* melt-quenched amorphous Hf0.52Al0.29Ta0.19O1.95: ML-r2SCAN with HSE06's shift (remark: a learned potential made the glass; this method failed a lab check) estimated Tauc gap 5.04 eV
* amorphous As54P46 oxynitride with 22% N: ML-r2SCAN with HSE06's shift (remark: a learned potential made the glass; this method failed a lab check) estimated Tauc gap 4.36 eV
* melt-quenched amorphous Bi0.43Zr0.35Si0.22O1.785: ML-r2SCAN with HSE06's shift (remark: a learned potential made the glass; this method failed a lab check) estimated Tauc gap 3.91 eV
* amorphous Si67Al22B11 oxynitride with 41% N: ML-r2SCAN with HSE06's shift (remark: a learned potential made the glass; this method failed a lab check) estimated Tauc gap 5.33 eV
* melt-quenched amorphous Sb38Si62: ML-r2SCAN with HSE06's shift (remark: a learned potential made the glass; this method failed a lab check) estimated Tauc gap 0.72 eV
* amorphous Hf78Ba10Ge8Zn4 oxide: ML-r2SCAN with HSE06's shift (remark: a learned potential made the glass; this method failed a lab check) estimated Tauc gap 5.38 eV
* melt-quenched amorphous In0.44Sn0.32W0.24O2.02: ML-r2SCAN with HSE06's shift (remark: a learned potential made the glass; this method failed a lab check) estimated Tauc gap 3.40 eV
* melt-quenched amorphous Ge48Sb15Se12Te25: ML-r2SCAN with HSE06's shift (remark: a learned potential made the glass; this method failed a lab check) estimated Tauc gap 0.38 eV
* amorphous Ti60La19Hf12Si9 oxide: ML-r2SCAN with HSE06's shift (remark: a learned potential made the glass; this method failed a lab check) estimated Tauc gap 4.27 eV
* amorphous Zn57Fe17B13Y13 oxide: ML-r2SCAN with HSE06's shift (remark: a learned potential made the glass; this method failed a lab check) estimated Tauc gap 3.45 eV
* amorphous Al73P18Ti9 oxynitride with 24% N: ML-r2SCAN with HSE06's shift (remark: a learned potential made the glass; this method failed a lab check) estimated Tauc gap 3.87 eV
* amorphous Si56Li23B21 oxide: ML-r2SCAN with HSE06's shift (remark: a learned potential made the glass; this method failed a lab check) estimated Tauc gap 7.30 eV
* melt-quenched amorphous Ge0.6Ca0.3K0.1O1.55: ML-r2SCAN with HSE06's shift (remark: a learned potential made the glass; this method failed a lab check) estimated Tauc gap 4.42 eV
* melt-quenched amorphous S24Se26Ta50: ML-r2SCAN with HSE06's shift (remark: a learned potential made the glass; this method failed a lab check) estimated Tauc gap 2.45 eV
* melt-quenched amorphous Hf0.57Si0.43O2: ML-r2SCAN with HSE06's shift (remark: a learned potential made the glass; this method failed a lab check) estimated Tauc gap 5.88 eV
* melt-quenched amorphous Ge13Se10Si15Te62: ML-r2SCAN with HSE06's shift (remark: a learned potential made the glass; this method failed a lab check) estimated Tauc gap 0.78 eV
* melt-quenched amorphous Se22Ti50Zr28: ML-r2SCAN with HSE06's shift (remark: a learned potential made the glass; this method failed a lab check) estimated Tauc gap 2.83 eV
* melt-quenched amorphous Si0.49Hf0.38Nb0.13O2.065: ML-r2SCAN with HSE06's shift (remark: a learned potential made the glass; this method failed a lab check) estimated Tauc gap 4.66 eV
* amorphous Sb21As14Te54Se11: ML-r2SCAN with HSE06's shift (remark: a learned potential made the glass; this method failed a lab check) estimated Tauc gap 0.67 eV
* amorphous Zn58Al42 oxide: ML-r2SCAN with HSE06's shift (remark: a learned potential made the glass; this method failed a lab check) estimated Tauc gap 3.27 eV
* melt-quenched amorphous Se69Si7Sr24: ML-r2SCAN with HSE06's shift (remark: a learned potential made the glass; this method failed a lab check) estimated Tauc gap 2.05 eV
* amorphous P68In18Zn14 oxide: ML-r2SCAN with HSE06's shift (remark: a learned potential made the glass; this method failed a lab check) estimated Tauc gap 5.41 eV
* amorphous Al67Mg25B8 oxide: ML-r2SCAN with HSE06's shift (remark: a learned potential made the glass; this method failed a lab check) estimated Tauc gap 5.30 eV
* melt-quenched amorphous P25S49Te26: ML-r2SCAN with HSE06's shift (remark: a learned potential made the glass; this method failed a lab check) estimated Tauc gap 1.26 eV